# A fitted model's guesses for real and hypothetical materials (not calculations)

[ML-DFT (r2SCAN)] La3Eu2ZnGe2Pd3 (Cmc21): K_0 = 61 GPa
[ML-DFT (r2SCAN)] Cr3Ga on β-Ga2O3(001): interface energy = 2.2 J m-2
[ML-DFT (r2SCAN)] AgPF6 (R-3): G-modulus = 7 GPa
[ML-r2SCAN+rVV10] C10H8Cl4N2Zn (P-1): average electron effective mass = 7 m_0
[ML-r2SCAN with HSE06 band edges] Cu2ZnSnSe3S (Cm), Mg on Cu's site, in the growth that favours it most (remark: further charges may be stable): energy of defect formation with the Fermi level at the gap centre = 0.5 eV
[ML-DFT (r2SCAN)] Ni3P (101) (Pnma): E_ads(O) from r2SCAN = 0.2 eV
[ML-DFT (r2SCAN)] amorphous bismuth tantalum hafnium zinc oxide (Bi0.71Ta0.15Hf0.07Zn0.07O1.65) (remark: a learned potential made the glass): static relative permittivity ε_r = 26
[ML-r2SCAN+rVV10 with HSE06 band edges] CuAu(101) deposited on thortveitite-structured Y2Si2O7(110): electron barrier height = 2.9 eV
[ML-DFT (r2SCAN)] RuP3 (001) (Pmma): surface energy = 1.4 J m-2
[ML-DFT (r2SCAN)] amorphous SiZrON (27.7 at.% Si, 7.4 at.% Zr, 54.5 at.% O and 10.4 at.% N) (remark: a learned potential made the glass): static relative permittivity ε_r = 6.7
[ML-r2SCAN+rVV10 with HSE06 band edges] single-layer SnO contacted by Ti2CCl2 (remark: this method failed a lab check): electron barrier height = 2.6 eV
[ML-r2SCAN+rVV10] bilayer P2Te3 (remark: this method failed a lab check): work of separation W_sep = 0.33 J m-2
[ML-r2SCAN+rVV10 with HSE06 band edges] K4FeTe3 (P-6m2), I_Te center, under the most favorable growth conditions for the defect (remark: further charges may be stable): energy of defect formation with the Fermi level at the gap centre = 0.9 eV
[ML-hybrid DFT (HSE06)] AgMg(AsO4)2 (111) (C2/m), from the bulk band edges: valence band maximum below the vacuum level = 8.6 eV
[ML-r2SCAN+rVV10 with HSE06 band edges] GeSc4Te7 (P-3m1), Vac_Sc center (remark: further charges may be stable): trap level E_t − E_v (0/−) = 0.0 eV
[ML-DFT (r2SCAN)] BaRh3Ge2 (110) (Imma): WF = 2.8 eV
[ML-DFT (r2SCAN)] Cr4Si3 (P-1): enthalpy of formation = -0.1 eV per atom
[ML-r2SCAN+rVV10] R-3m Sb(0001) on P63/mmc BN(0001) (remark: this method failed a lab check): W_sep = 0.3 J m-2
[ML-hybrid DFT (HSE06)] MnSb3 (P-1): estimated bandgap = 0.0 eV
[ML-r2SCAN+rVV10 with HSE06 band edges] single-layer HfS2 contacted by Rh(111) (remark: this method failed a lab check): electron barrier height = 0.6 eV
[ML-hybrid DFT (HSE06)] HoW2Te4 (100) (Pnnm), from the bulk band edges (remark: 4f levels left out): valence band maximum below the vacuum level = 4.3 eV
[ML-DFT (r2SCAN)] Zr2SiO6 (C2) (remark: without LO-TO splitting): maximum zone-center phonon frequency (no LO-TO splitting) = 974 cm-1
[ML-r2SCAN+rVV10 with HSE06 band edges] Sb(0001) deposited on rutile-structured ZnF2(100): electron barrier height = 0.6 eV
[ML-DFT (r2SCAN)] La8Sn3Te8 (001) (C2/m): WF = 4.3 eV